Source of all values: a machine-learned model estimating the named method's output, not calculations or measurements. Some random noise has been added.

The ML-estimated r2SCAN prediction for the relaxed interfacial work of separation of NiAl(110) on WB(112) (α-MoB structure) with Cl at 0.65 monolayer coverage where the two meet (remark: not checked against measurements) is 0.7 J/m2.
We report the ML-estimated r2SCAN+rVV10 relaxed separation energy per unit area for the Au(001)/Y2SiO5(-111) (X2 oxyorthosilicate structure) junction incorporating 2.6e14 N atoms per square centimetre (remark: this method failed a lab check: a work of adhesion's change between two substrates) as 0.4 J/m2.
For the Cu(111)-on-Nb-ended aluminium diboride-type NbB2(0001) interface carrying P impurities at 4.0e14 cm⁻² (remark: not checked against measurements), the impurity-modified work of separation expected from ML-estimated r2SCAN is 2.4 J/m².
ML-estimated r2SCAN+rVV10 relaxed separation energy per unit area for the Sc(0001)/bixbyite-type In2O3(110) stack with B impurities at 1.2e15 cm⁻² between the layers (remark: this method failed a lab check: a work of adhesion's change between two substrates): about 4.5 J/m2.
The impurity-modified work of separation that ML-estimated r2SCAN+rVV10 assigns to an overlayer of RuAl(110) on Al2O3(100) (β-gallia structure) with 3.1e14 atoms/cm² of Al at the buried interface (remark: this method failed a lab check: a work of adhesion's change between two substrates) is 0.6 J/m².
For a system consisting of MgO(001) (rock salt structure) coated with Al(001), with 2.5e14 atoms/cm² of F at the boundary (remark: this method failed a lab check: a work of adhesion's change between two substrates), the ML-estimated r2SCAN+rVV10 work of separation is about 0.63 J/m².
Our ML-estimated r2SCAN+rVV10 estimate of the work of separation (relaxed separated slabs minus the joined interface, per unit area, with the impurity on its preferred side) for Au(001) on Hf-ended SrHfO3(101) (orthorhombic perovskite structure) with 0.62 ML of H trapped beneath the film (remark: this method failed a lab check: a work of adhesion's change between two substrates) is 1.1 J/m².
ML-estimated r2SCAN+rVV10 relaxed work of separation (impurity left on the energetically preferred surface) for the interface between Ti(0001) and FeB-type TiB(210) containing Mg at 0.50 monolayer coverage (remark: this method has passed no lab check, and failed one on pairs that react): about 2.7 J/m².
The ML-estimated r2SCAN+rVV10 number for the film-substrate work of separation (including relaxation, with the impurity remaining on the surface where it is more stable) of the Fe(110)/MnP-type NiGe(011) boundary decorated with 6.5e14 B atoms per square centimetre (remark: this method has passed no lab check, and failed one on pairs that react) is 3.1 J/m².
Using ML-estimated r2SCAN+rVV10, we find that the relaxed work of separation (cost per unit area of detaching the film, with the impurity on the more favourable face) for an interface holding C at a dose of 1.1e15 cm^-2 between In(101) and caesium chloride-type RuSi(110) (remark: this method has passed no lab check, and failed one on pairs that react) is 1.1 J/m2.
The ML-estimated r2SCAN+rVV10 result for the relaxed work of separation (impurity left on the energetically preferred surface) of an overlayer of Au(001) on Si-ended CoSi(111) (FeSi structure) with 10.6 atoms/nm² of O at the buried interface (remark: this method has passed no lab check, and failed one on pairs that react) is 0.7 J/m².
Q: What is the ML-estimated r2SCAN+rVV10 relaxed work of separation (impurity left on the energetically preferred surface) for Co(0001) in contact with Sn-ended SrSnO3(010) (orthorhombic perovskite structure) across an interface containing H at a coverage of 0.50 ML (remark: this method failed a lab check: a work of adhesion's change between two substrates)? A: 1.1 J/m2.
The work of separation after relaxation that ML-estimated r2SCAN+rVV10 assigns to the TiN(001)/PtSi(011) (MnP structure) interface with 1.3e15 atoms/cm² of C (remark: this method has passed no lab check, and failed one on pairs that react) is 0.4 J/m².
Applied to Sn(100) on ε-TaN-type TaN(10-11) with Mg impurities at 1.2e15 cm⁻² where the two meet (remark: not checked against measurements), ML-estimated r2SCAN gives the film-substrate work of separation (including relaxation, with the impurity remaining on the surface where it is more stable) as 1.3 J/m2.
For NaF(001) (rock salt structure) coated with Ir(001), with P impurities at 9.6e14 cm⁻² at the boundary (remark: not checked against measurements), the interfacial work of separation (both surfaces relaxed, impurity retained by the one that binds it more strongly) expected from ML-estimated r2SCAN is 0.06 J/m².
Method: ML-estimated r2SCAN+rVV10; property: relaxed film-substrate work of separation; structure: Ag(111) bonded to Sr-ended orthorhombic perovskite-type SrHfO3(010) with Cl at an areal density of 8.5 nm^-2 in between (remark: this method failed a lab check: a work of adhesion's change between two substrates); value: about 0.5 J/m2.
